Estimates, from a fitted model

# ML-estimated elastic modulus E [GPa]; ML-estimated linear thermal expansion coefficient [10⁻⁶/K]; ML-estimated thermal conductivity [W/(m K)]; ML-estimated bulk modulus [gigapascals]
In2O11Ti4, 210 8.4 3.9 186
ScP2, 163 10.3 11 97
Fe3C2, 252 10.0 14 210
Gd2Ni14B, 192 11.1 30 165
Fe2C0.2N0.8, 199 17.9 6.0 183
Ce2MoB4, 220 7.5 6.3 151
NbTiNi, 170 9.5 12 169
Ti0.85W0.15C, 490 7.7 30 261
Ti3NiC, 224 8.5 16 167
Ge5Cu6 (C2/c, No. 15), 123 16.8 36 107
TiSeGe (F-43m, No. 216), 181 12.6 7.0 111
Ta0.71V0.29C, 504 7.5 26 324
CoP2Se6 (R3), 34.4 15.6 3.7 26.3
Ti0.42W0.58C, 517 6.6 32 344
Zr2Ta3SbH5C8, 136 10.8 10 90
Zr4NbC4N, 433 7.4 26 235